Wherever a method is named below, the value is a machine-learned estimate of what it would give, not a calculation or measurement. Some random noise has been added.

The binding energy (neutral pair relative to its separate neutral parts, positive if bound) obtained with ML-HSE06 for Ti occupying one B site and the Al interstitial side by side in zinc-blende BAs is 2.22 eV.
Checked the ML-HSE06 binding energy (cost of moving the two defects far apart, all species neutral) for the Br-on-O substitution and an interstitial Ni atom side by side in HfO2 (Pca21) and got -0.2 eV.
Checked the ML-HSE06 neutral-pair binding energy for the nearest-neighbour pair of substitutional Te on the As site and one Zn atom in place of a host B atom in zinc-blende BAs and got 1.82 eV.
Density functional theory with ML-HSE06 puts the defect-pair binding energy (all species neutral, positive for attraction) for the nearest-neighbour configuration of substitutional Si on the O site and Pt at a site normally held by Cu in cuprite Cu2O at 1.5 eV.
For the pair binding energy for ZnS containing a single Se atom replacing S and Bi at a site normally held by S as nearest neighbours (remark: all defects neutral), the ML-HSE06 value is 0.1 eV.
System: a pair of adjacent defects in ZrO2 comprising the Ag_i defect and a single Na interstitial (remark: all defects neutral); functional: ML-HSE06; pairwise binding energy: about 1.06 eV.
For reference, the ML-HSE06 pair binding energy (neutral charge states, negative if unbound) for the nearest-neighbour pair of H at a site normally held by O and the Zn_i defect in rutile TiO2 is 2.22 eV.
The neutral-pair binding energy that ML-HSE06 assigns to the nearest-neighbour configuration of the Bi-on-Si substitution and one Nb atom in an interstitial position in 4H-SiC is about 0.57 eV.
What does ML-HSE06 give for the neutral complex binding energy of the first-neighbour pair formed by the H_i defect and the Ru_i defect in 3C-SiC? 1.8 eV.
The binding energy (drop in energy from two distant neutral defects to one neutral pair) for Ti substituting for Sc as a nearest neighbour of P substituting for O in bixbyite Sc2O3, according to ML-HSE06, is 2.73 eV.
At the ML-HSE06 level, the binding energy for GaSb (F-43m) with a single Ru interstitial sitting right next to Cr at an interstitial site (remark: all defects neutral) is about 2.2 eV.
For interstitial Pd adjacent to an extra Co atom between lattice sites in litharge-type SnO (remark: all defects neutral), we find the ML-HSE06 defect-defect binding energy to be 1.3 eV.
What does ML-HSE06 give for the association energy (energy released on pairing, with all species neutral) of the nearest-neighbour pair of one vanadium atom in an interstitial position and one Fe atom in an interstitial position in SnO2? -0.2 eV.
The table lists the ML-HSE06 complex binding energy (sum of the two neutral formation energies minus that of the neutral pair) for Br at a site normally held by As and Br substituting for As on neighbouring sites in zinc-blende GaAs as 0.0 eV.
With exchange and correlation described by ML-HSE06, the neutral complex binding energy for interstitial Ti directly beside one Ti atom in place of a host In atom in In2O3 is -0.03 eV.
In the ML-HSE06 description of the Mo_i defect as a nearest neighbour of the vanadium interstitial in θ-Al2O3, the neutral-state binding energy is about 2.6 eV.
